{"compound": "BaSrAu4In2", "space_group": "I4/mmm", "method": "ML-r2SCAN", "atomic volume [Å^3/atom]": 26}